# Properties predicted by machine learning for real and hypothetical materials

With ML-r²SCAN, we obtain for Er2TiMoBr2O8 (space group P2_1/c, #14) (300 K) a lattice thermal conductivity without isotope scattering of 2.2 W m-1 K-1.
Calculations on TlAl3S5 (space group C2/m, #12) with ML-r²SCAN yield a static dielectric constant of 18.
With ML-r2SCAN with HSE06 band edges, we obtain for a vacancy on the Al sublattice in aluminum sulfide (Al2S3) (space group Imm2, #44) (in the growth environment that most promotes this defect) (remark: further charges may be stable) a defect formation energy at mid-gap of 0.9 eV.
Calculations on Pt3I4Br2F6 (space group P-3, #147) with ML-HSE yield a predicted VBM–CBM gap of 1.4 eV.
Calculations on Th2N2S(001) (space group Immm, #71) with ML-r2SCAN+rVV10 yield an E_surf of 1.1 J m⁻².
Calculations on AuRh2S4 (space group Fd-3m) with ML-r²SCAN yield a predicted VBM–CBM gap of 0.0 eV.
Calculations on K6NiF8 (space group Fm-3m) with ML-r2SCAN+U+rVV10 yield a valence-band hole effective mass of 39 m₀.
With ML-r2SCAN with hybrid band edges, we obtain for a-La0.6Si0.4O1.46N0.16 on top of gallium nitride (remark: a learned potential made the glass; this method failed a lab check) a conduction-band offset ΔE_c (La0.6Si0.4O1.46N0.16 relative to GaN) of 2.3 eV.
Calculations on an isolated Cr solute atom in copper (Cu) with ML-r²SCAN yield an E_sol relative to the pure solute element of 0.6 eV.
Calculations on LaSb3P2O12 (space group P-6m2, #187) with ML-r²SCAN yield a predicted VBM–CBM gap of 3.8 eV.
With ML-r²SCAN, we obtain for K2B6Mo5O25 (space group P6_3/mcm, #193) a predicted VBM–CBM gap of 3.1 eV.
Calculations on CsPbVBr6 (space group P-1, #2) with ML-HSE yield a predicted VBM–CBM gap of 2.3 eV.
With ML-r²SCAN, we obtain for Fe3Al2N3 (space group P-3m1, #164) a bulk modulus of 186 GPa.
With ML-r2SCAN+rVV10, we obtain for TaN-terminated ditantalum nitride (−12−11) with a palladium(111) overlayer (remark: this method failed a lab check) a W_sep of 4.6 J m⁻².
Calculations on the (110) facet of lutetium disilicide (LuSi2) (space group Cmcm, #63) with ML-r²SCAN yield a workfunction of 3.9 eV.
With ML-r2SCAN+U, we obtain for the (001) surface of Zn2Pt3O8 (space group C2/m) an E_surf of 0.8 J m⁻².